Approximate values from a learned model for materials that may not exist.

[ML-r²SCAN+rVV10] Ni5AlTe2 (No. 139), (0 0 1) surface: work function = 4.45 eV
[ML-r²SCAN] CuInSiSe4 (No. 82), (1 1 0) surface: adsorption energy of CO by r2SCAN = -0.74 eV
[ML-r²SCAN] YPd4Cu2 (P-1): plasma frequency = 3.99 eV
[ML-r²SCAN] amorphous SiO2/HfO2 gate stack with 3.6×10¹⁴ cations/cm² in its 50% Ac–50% Tl oxide dipole layer (remark: a learned potential made the glass; this method failed a lab check; the HfO2 is largely crystalline): threshold shift = -0.909 V
[ML-r²SCAN+rVV10 with HSE06 band edges] Ag (001) on top of rutile-type GeO2 (100): electron barrier = -0.33 eV
[ML-r²SCAN] LaNiRu2N (No. 10): plasma frequency = 3.67 eV
[ML-r²SCAN] ScCd3 (No. 194), Cd_Sc–Sc_Cd double antisite, charge: 0: energy to exchange two nearby atoms = 1.20 eV
[ML-r²SCAN+rVV10] BaLaSnSbS3 (Cm): bulk modulus = 43.9 GPa
[ML-r²SCAN+rVV10 with HSE06 band edges] LiBr (100)/CaS (100) heterojunction, coincidence cell 2: valence offset (film less substrate) = -1.20 eV
[ML-HSE06+SOC] interface of Al0.625Ga0.375N with In0.1875Ga0.8125N (substrate: In0.375Al0.625N(0001)) (remark: this method failed a lab check): electron barrier from the first layer into the second = -1.07 eV
[ML-r²SCAN+rVV10] SnPb5Br6Cl8 (No. 12): bulk modulus = 19.8 GPa
[ML-r²SCAN+rVV10] melt-quenched amorphous In46Ga22Si18Te14 (remark: a learned potential made the glass): Young's modulus = 48.7 GPa